Machine-learning estimates, not calculations

{"compound": "C (carbon)", "space_group": "Fd-3m", "system": "defect pair of a substitutional Pt impurity and interstitial C", "method": "ML-HSE", "complex binding energy for E_F at the VBM (> 0 is attractive) [eV]": 3.13}